Surrogate-model predictions for real and hypothetical materials (not first-principles results).

Calculations on amorphous Te59Si21Mg17Ta3 oxide with ML-r2SCAN with HSE06's shift (remark: a learned potential made the glass; this method failed a lab check) yield a predicted optical band gap E$_g$ from the Tauc plot of 3.8 eV. With ML-r2SCAN+rVV10, we obtain for the Ag(111)–1L antimonene interface a W$_{ad}$ (unrelaxed) of 0.9 J/m². With ML-r2SCAN+rVV10 with HSE06 band edges, we obtain for Amm2 BaTiO3(100) on P4/nmm BiOBr(001) a valence band offset ΔE$_v$ (positive if lower in the substrate) of 1.4 eV. With ML-DFT (r2SCAN), we obtain for a (10$\bar{1}$0) slab of Sr$_2$Ca$_3$Si$_7$ (#189) a workfunction of 3.3 eV. With ML-r2SCAN+rVV10 with HSE06 band edges, we obtain for the Sn(100)–1L GeSe interface (remark: this method failed a lab check) a Schottky barrier height for electrons of 0.9 eV. With ML-r2SCAN with HSE06 band edges, we obtain for 6H-SiC(000$\bar{1}$) with an AuAl$_2$ overlayer (remark: this method failed a lab check) a Schottky barrier height for electrons of 2.1 eV. With ML-DFT (r2SCAN), we obtain for La5AuB2 (Pbam) a plasma frequency of 2.1 eV. With ML-DFT (r2SCAN), we obtain for SrZn$_2$Al (#59) a plasma frequency of 4.3 eV. With ML-DFT (r2SCAN), we obtain for the (11-21) surface of Ta5WFe2 (P3121) a surface energy of 3.0 J/m². Calculations on YNi$_2$CuZn$_2$ (#65) with ML-DFT (r2SCAN) yield a bulk modulus B$_0$ of 127 GPa. Calculations on CaCN$_2$(01$\bar{1}$2) covered by V$_8$N(100) with ML-r2SCAN+rVV10 (remark: this method failed a lab check) yield a work of separation W$_{sep}$ of 1.5 J/m². With ML-DFT (r2SCAN), we obtain for Tl$_2$Ca$_2$Te$_3$ (#155) (calculated at 300 K) a lattice thermal conductivity κ$_{pure}$ of isotopically pure material of 0.6 W m-1 K-1. With ML-r2SCAN+rVV10, we obtain for LiHfAlGeN$_4$ (#4) a shear modulus μ of 74 GPa. Calculations on Ta(110) covered by Rh(100) with ML-r2SCAN+rVV10 (remark: this method failed a lab check) yield a work of separation W$_{sep}$ of 6.5 J/m². With ML-DFT (r2SCAN), we obtain for CdCr$_2$S$_4$ (#2) (remark: without LO-TO splitting) an ω$_{max}$(Γ) of 372 cm^-1. With ML-DFT (r2SCAN), we obtain for silver dissolved at low concentration in fcc Pt an E$_{sol}$ relative to the pure solute element of 0.1 eV.